Surrogate-model predictions

Q: What does ML-HSE06 give for a nearest-neighbor pair of W substituting for C and a Ge atom occupying a Si site in 4H-SiC?
A: The binding energy (positive if they attract) (Fermi level at the valence band's top) is 0.13 eV.

Q: What does surrogate HSE06 give for the nearest-neighbour configuration of Cr at an interstitial site and a single Cr interstitial in monoclinic HfO2 [P21/c]?
A: The binding energy in the neutral charge state is 0.9 eV.

Task: estimate the ML-r2SCAN result for Re migration by the vacancy mechanism in GaN [P63mc] (wurtzite, on Ga's site, paired with a vacancy of Ga, charge +1).
Answer: kinetic barrier to long-range diffusion 2.82 eV

Task: estimate the estimated HSE06 result for a nearest-neighbor pair of tin at a carbon site and a fluorine atom occupying a carbon site in C [Fd-3m] (remark: shallow levels aren't counted).
Answer: energy of the -1/-2 transition above the valence band top 4.41 eV

Task: estimate the surrogate HSE06 result for Ca at an In site paired with Ti substituting for In in bixbyite In2O3 [Ia-3].
Answer: binding energy with the Fermi level at the host's own trapped hole's level 0.09 eV

Task: estimate the ML-estimated HSE06 result for substitutional Al on the Ga site directly beside Re at a site normally held by Ga in zinc-blende GaAs.
Answer: binding energy for all-neutral constituents 0.05 eV

Task: estimate the ML-HSE06 result for a Mo atom occupying a Ga site next to an O_i interstitial in monoclinic Ga2O3.
Answer: neutral complex dissociation energy 1.49 eV

Q: What does ML-estimated r2SCAN give for interstitial Co atoms, q = +1 in ZrO2 [P21/c] (monoclinic)?
A: The migration enthalpy is 2.65 eV.

Q: What does ML-estimated HSE06 give for interstitial H immediately neighbouring Na on the Cu sublattice in cuprite Cu2O?
A: The pair binding energy (Na_Cu(0) + H_i(0) → Na_Cu–H_i(0)) is 0.19 eV.

Q: What does surrogate HSE06 give for Na on Sc's site next to interstitial Sc in bixbyite Sc2O3 (remark: shallow levels aren't counted)?
A: The ε(0/-1) − E_V is 5.3 eV.

Q: What does ML-predicted HSE06 give for Ge substituting for Al beside As at an Al site in w-AlN?
A: The energy released by the reaction As_Al(0) + Ge_Al(+1) → As_Al–Ge_Al(+1) is 0.15 eV.

Task: estimate the ML-r2SCAN result for interstitial molybdenum diffusion in TiO2 [I41/amd] (anatase, charge +6).
Answer: migration enthalpy 2.28 eV

Q: What does ML-HSE06 give for a Nb atom occupying a W site next to an extra, interstitial Na atom in bulk 2H-WSe2?
A: The binding energy for all-neutral constituents is 1.83 eV.

Task: estimate the ML-predicted HSE06 result for a complex of a single Sn vacancy and the La-on-Sn substitution at nearest-neighbour separation in alpha-SnO [P4/nmm].
Answer: charge-neutral pair binding energy 1.73 eV

Task: estimate the surrogate HSE06 result for the Y-on-Al substitution immediately neighbouring substitutional As on the O site in theta-Al2O3.
Answer: binding energy of the complex formed via As_O(+3) + Y_Al(0) → As_O–Y_Al(+3) 0.78 eV

Task: estimate the surrogate r²SCAN result for vanadium interstitial migration in Si [Fd-3m] (diamond-cubic, +1 charge state).
Answer: migration barrier 1.26 eV

Task: estimate the surrogate HSE06 result for the nearest-neighbour configuration of the Al-on-Ge substitution and Ag at a site normally held by Ge in alpha-quartz GeO2 [P3121] (remark: shallow levels aren't counted).
Answer: E(-3/-4) − E_VBM 4.55 eV

Task: estimate the surrogate HSE06 result for the 1NN complex of the Mg_Zr substitutional defect with Re on the Zr sublattice in HfZrO4 [Pc] (an ordered alloy).
Answer: reaction energy gain for Mg_Zr(-2) + Re_Zr(+3) → Mg_Zr–Re_Zr(+1) 1.17 eV

Q: What does surrogate HSE06 give for B on Si's site next to Ba on Si's site in alpha-quartz SiO2 [P3221] (remark: shallow levels aren't counted)?
A: The (+2/+1) level measured from the valence band maximum is 0.17 eV.

Task: estimate the estimated HSE06 result for interstitial Li beside a Fe atom occupying a Mg site in rock-salt MgO.
Answer: reaction energy gain for Fe_Mg(-1) + Li_i(+1) + e⁻ → Fe_Mg–Li_i(-1) 1.07 eV

Q: What does ML-estimated HSE06 give for interstitial Na next to an O interstitial in diamond-cubic Ge [Fd-3m]?
A: The fixed-charge binding energy (q = +1) is 0.37 eV.

Q: What does estimated HSE06 give for interstitial Co paired with Ti on the Y sublattice at nearest-neighbour distance in cubic Y2O3 [Ia-3] (remark: shallow levels aren't counted)?
A: The depth of the +4/+3 level below the CBM is 4.9 eV.

Q: What does ML-estimated r2SCAN give for Ni_i [+1] in zinc-blende BAs?
A: The migration energy is 1.16 eV.

Q: What does surrogate HSE06 give for the F_Te substitutional defect paired with interstitial F at nearest-neighbour distance in zinc-blende CdTe?
A: The equilibrium binding energy at mid-gap is 0.99 eV.